Surrogate-model predictions

{"compound": "V₅Si₃ (101)/BaMg₂As₂ (0001)", "method": "estimated r2SCAN+rVV10", "remark": "this method failed a lab check: work of separation", "work of separation per unit area [J/m²]": 1.65}